A fitted model's guesses for real and hypothetical materials (not calculations)

ML-r²SCAN predicts that the (310) facet of Mg₃Nb₄O₁₂ (Im3̄) has a surface energy of 1.08 J/m2.
ML-r2SCANh predicts that Lu2Zr2O7 (Amm2) has an electronic permittivity of 4.15.
ML-HSE06 predicts that Zn₃SeS₂ (P3m1) has a predicted band gap of 2.73 eV.
ML-HSE06 + SOC gives the junction between InₓGa₁₋ₓAs (x = 0.3125) and InP on a (001) GaAs substrate (remark: this method failed a lab check) a hole barrier from the first layer into the second of 0.42 eV.
ML-PBEsol predicts that the (301) facet of LuRuNi₂ (Pnma) has a surface energy of 2.19 J/m2.
ML-r²SCAN gives the (0001) facet of Na₂Ba (P6₃/mmc) a work function of 2.55 eV.
ML-r2SCAN with HSE06's shift gives a-Hf₀.₈₈Zr₀.₁₂O₁.₂₄N₀.₅₁ (remark: a learned potential made the glass; this method failed a lab check) a predicted Tauc gap of 3.60 eV.
ML-r²SCAN gives a La₃Mg/a-HfSiO₄ gate stack (remark: a learned potential made the glass) a unrelaxed work of separation of 2.61 J/m².
ML-r2SCAN+rVV10 with HSE06 band edges gives a rock-salt InTe(111)/palmierite-type Ba₃P₂O₈(0001) Schottky contact (remark: this method failed a lab check) an electron barrier of 4.54 eV.
ML-r²SCAN predicts that HfGa3 on BAs(001) has an interface energy of 1.00 J/m².
ML-HSE06 gives TmAuMo₂O₈ (P2/c) (remark: 4f levels left out) a predicted band gap of 2.41 eV.
ML-r²SCAN predicts that the (0001) facet of MgCr₄S₈ (R3̄m) has a work function of 4.91 eV.